Estimated by a model fitted to DFT

[surrogate r2SCAN+rVV10] cubic SrHg (111) deposited on C49 ZrSi₂ (010): separation work = 1.75 J/m^2
[surrogate r2SCAN+rVV10] cubic LaPd₃ (110) deposited on α-V₃S (101): separation work = 3.26 J/m^2
[surrogate r2SCAN+rVV10] cubic ScPt (110) deposited on trigonal Ta₂C (0001): separation work = 3.8 J/m^2
[surrogate r2SCAN+rVV10] antiperovskite Ti₃InN (100) deposited on Mn5Si3-type Y₅Si₃ (101̄0): separation work = 2.81 J/m^2
[surrogate r2SCAN+rVV10] Pm-3m TbZn(100) on I4/mmm TiAl3(112): separation work = 2.68 J/m^2
[surrogate r2SCAN+rVV10] trigonal CaCd₂P₂ (0001) deposited on cubic BaF₂ (111): separation work = 0.82 J/m^2
[surrogate r2SCAN+rVV10] orthorhombic Cr₃C₂ (001) deposited on tetragonal CoGa₃ (001): separation work = 3.77 J/m^2
[surrogate r2SCAN+rVV10] P63/mmc Hf3Al3C5(0001) on P63/mmc MnAs(10-11): separation work = 2.45 J/m^2
[surrogate r2SCAN+rVV10] cubic CaS (100) deposited on tetragonal LaCuOSe (102): separation work = 1 J/m^2
[surrogate r2SCAN+rVV10] antifluorite K₂Te (111) deposited on tetragonal LuPO₄ (110): separation work = 0.53 J/m^2
[surrogate r2SCAN+rVV10] Amm2 KNbO3(100) on I-42d CaGeN2(001): separation work = 1.15 J/m^2
[surrogate r2SCAN+rVV10] D022 NbGa₃ (001) deposited on cubic ScSb (100): separation work = 1.55 J/m^2